Estimated by a model fitted to DFT

Q: What does ML-r2SCAN+rVV10 give for tetragonal Cu2ZnSnS4(100) covered by cubic HfMo2(100) (remark: this method failed a lab check: work of separation)?
A: The work of separation is 3.88 J/m².

Q: What does ML-r2SCAN+rVV10 give for orthorhombic ScAlO3(100) covered by SiO2(100) [I-42d]?
A: The work of separation is 3.25 J/m².

Task: estimate the ML-r2SCAN+rVV10 result for monoclinic Te2O5(100) covered by cubic MgAg(110) (remark: this method failed a lab check: work of separation).
Answer: work of separation 3.05 J/m²

Q: What does ML-r2SCAN+rVV10 give for orthorhombic Rh2S3(010) covered by tetragonal AuBr(001)?
A: The work of separation is 0.25 J/m².

Task: estimate the ML-r2SCAN+rVV10 result for tetragonal Cu2S(100) covered by orthorhombic YGe(010) (remark: this method failed a lab check: work of separation).
Answer: work of separation 1.8 J/m²

Task: estimate the ML-r2SCAN+rVV10 result for Fd-3m ZnGa2O4(110) on Pnma LaYO3(100).
Answer: work of separation 2.46 J/m²

Q: What does ML-r2SCAN+rVV10 give for cubic NiO(100) covered by orthorhombic ScGe(111) (remark: this method failed a lab check: work of separation)?
A: The work of separation is 1.09 J/m².

Q: What does ML-r2SCAN+rVV10 give for trigonal Ti3O(0001) covered by hexagonal Os(0001)?
A: The work of separation is 6.29 J/m².

Task: estimate the ML-r2SCAN+rVV10 result for rhombohedral SbI3(0001) covered by trigonal MgBr2(0001).
Answer: work of separation 0.17 J/m²

Q: What does ML-r2SCAN+rVV10 give for cubic ScS(100) covered by hexagonal Co(0001)?
A: The work of separation is 2.02 J/m².

Task: estimate the ML-r2SCAN+rVV10 result for rhombohedral Ba3As2O8(01-12) covered by cubic Ag(110) (remark: this method failed a lab check: work of separation).
Answer: work of separation 0.63 J/m²

Task: estimate the ML-r2SCAN+rVV10 result for hexagonal Cr2AlC(0001) covered by cubic YPd3(111).
Answer: work of separation 4.2 J/m²

Q: What does ML-r2SCAN+rVV10 give for cubic KH(110) covered by cubic NiSi2(110) (remark: this method failed a lab check: work of separation)?
A: The work of separation is 1.28 J/m².

Task: estimate the ML-r2SCAN+rVV10 result for P21/m NbSe3(001) on Fm-3m HoN(100) (remark: this method failed a lab check: work of separation).
Answer: work of separation 0.86 J/m²

Task: estimate the ML-r2SCAN+rVV10 result for cubic V(100) covered by orthorhombic NiSb2(101).
Answer: work of separation 2.76 J/m²

Q: What does ML-r2SCAN+rVV10 give for cubic Co(111) covered by cubic V3Si(111)?
A: The work of separation is 4.44 J/m².